Estimated by a model fitted to DFT

| Compound | Functional | Remark | Work of separation [J/m²] |
|---|---|---|---|
| film of Au2O3(110) on LiBr(110) | estimated r²SCAN+rVV10 | - | 1.29 |
| film of Y2C(0001) on cubic CdSe(110) | estimated r²SCAN+rVV10 | this method failed a lab check: work of separation | 2.01 |
| film of Sr2SnS4(100) on SrF2(110) | estimated r²SCAN+rVV10 | - | 0.63 |
| film of Ag3Sn(100) on Tl(10-11) | estimated r²SCAN+rVV10 | - | 1.18 |
| film of LaZn5(0001) on SnO(001) | estimated r²SCAN+rVV10 | this method failed a lab check: work of separation | 0.66 |
| film of PtSi(100) on La2O2Se(0001) | estimated r²SCAN+rVV10 | this method failed a lab check: work of separation | 1.82 |
| film of Ir2P(111) on Al(100) | estimated r²SCAN+rVV10 | - | 3.85 |
| film of ZrSi2(010) on Tm(10-10) | estimated r²SCAN+rVV10 | - | 3.57 |
| film of TaTe2(20-1) on Ba3P2O8(0001) | estimated r²SCAN+rVV10 | this method failed a lab check: work of separation | 0.32 |
| film of Sn(100) on In4Se3(010) | estimated r²SCAN+rVV10 | this method failed a lab check: work of separation | 0.32 |
| Fd-3m YNi2(111) on Fm-3m CaSe(100) | estimated r²SCAN+rVV10 | this method failed a lab check: work of separation | 1.25 |
| film of Mo2N(101) on Tl(10-10) | estimated r²SCAN+rVV10 | - | 2.36 |
| film of IrSb3(110) on CaF2(110) | estimated r²SCAN+rVV10 | - | 0.49 |
| film of Ta2Ni(110) on RuAl(100) | estimated r²SCAN+rVV10 | - | 6.89 |
| Al(111) on HfSiO4(101) (zircon structure) | estimated r²SCAN+rVV10 | this method failed a lab check: a work of adhesion's change between two substrates | 1.24 |
| R-3 Mo3Te4(10-11) on P-31m Ta2N(10-10) | estimated r²SCAN+rVV10 | - | 2.29 |